Output of a DFT surrogate (not first-principles results).

## MgZrIrIn in F-43m, No. 216
ML-DFT-HSE06 results
electronic part of the relative permittivity (ε_el): 18.2

## Hf6ZrZn3O17 in C222, No. 21
ML-DFT-r2SCAN results
electronic part of the relative permittivity (ε_el): 4.28